# Values estimated by a neural network for materials that may not exist

When Au14Mg6LaBa15 [P4/mmm, tetragonal] is calculated with ML-DFT (r2SCAN), the Debye velocity is 1.5 km/s.
We ran ML-DFT (r2SCAN) on Sc(OH)3 (scandium hydroxide) [P212121, orthorhombic] and found that its cohesive energy Ec is 4.8 eV per atom.
When CrSb2 (chromium diantimonide) [C2/m, monoclinic] is calculated with ML-DFT (r2SCAN), the cell volume per atom is 23 Å³ per atom.
When RuIrCu3Cd3O12 [P-62m, hexagonal] is calculated with ML-DFT (r2SCAN), the elastic constant C11 is 260 GPa.
When Sn7Ca4Sc [P3m1, trigonal] is calculated with ML-DFT (r2SCAN), the CIE 1976 lightness is 81.
We ran ML-r2SCAN+rVV10 on AgCuCaSr [R3m, rhombohedral] and found that its reflectivity at 650 nm is 70 %.
We ran ML-r2SCAN+rVV10 on Ba2ZrO4(001) (I4/mmm) covered by CaSnO3(001) (Pnma) and found that its shortest interfacial contact distance is 2.2 angstrom.
When HgH15I8N2Cl3 [Pm-3, cubic] is calculated with ML-r2SCAN+rVV10, the predicted min. direct gap (incl. SOC) is 1.5 eV.